LuRh on amorphous Al2O3 was studied in ML-r2SCAN (remark: a learned potential made the glass; this method failed a lab check), where its effective work function equals 3.66 eV.
Within ML-r2SCAN, the interface between MnW and a-Al₂O₃, interfacial oxygen 4.5 nm⁻² (remark: a learned potential made the glass; this method failed a lab check) is found to have an effective work function of 4.58 eV.